Surrogate-model predictions for real and hypothetical materials (not simulated directly).

## RhBi2/BAs (001) Schottky junction
ML-r2SCAN with HSE06 band edges results
remark: this method failed a lab check
Ec − EF at the interface: 1.38 eV

## ErPt3/Si (111) Schottky junction
ML-r2SCAN with HSE06 band edges results
remark: this method failed a lab check; 4f levels left out
Ec − EF at the interface: 0.66 eV

## RuGa/GaN (10-10) Schottky junction
ML-r2SCAN with HSE06 band edges results
remark: this method failed a lab check
Ec − EF at the interface: 1.25 eV

## PtBi2/GaSb (110) Schottky junction
ML-r2SCAN with HSE06 band edges results
remark: this method failed a lab check
Ec − EF at the interface: 0.48 eV

## RhSi on InAlAs2(001)
ML-r2SCAN with HSE06 band edges results
remark: this method failed a lab check
Ec − EF at the interface: 0.61 eV

## ErGa2/c-BN (001) Schottky junction
ML-r2SCAN with HSE06 band edges results
remark: this method failed a lab check; 4f levels left out
Ec − EF at the interface: 3.12 eV

## Zr3In on Cd2SeTe(001)
ML-r2SCAN with HSE06 band edges results
remark: this method failed a lab check
Ec − EF at the interface: -0.11 eV

## AuZn/ZnO (000-1) Schottky junction
ML-r2SCAN with HSE06 band edges results
remark: this method failed a lab check
Ec − EF at the interface: 0.18 eV

## TiP/AlN (0001) Schottky junction
ML-r2SCAN with HSE06 band edges results
remark: this method failed a lab check
Ec − EF at the interface: 2.70 eV

## YTe/Si (111) Schottky junction, with Be segregated at the interface
ML-r2SCAN with HSE06 band edges results
remark: this method failed a lab check
Ec − EF at the interface: 0.47 eV

## ZrMo2/Si (111) Schottky junction, with Se segregated at the interface
ML-r2SCAN with HSE06 band edges results
remark: this method failed a lab check
Ec − EF at the interface: 0.35 eV

## LaGa2/SiGe (100) Schottky junction
ML-r2SCAN with HSE06 band edges results
remark: this method failed a lab check
Ec − EF at the interface: 0.39 eV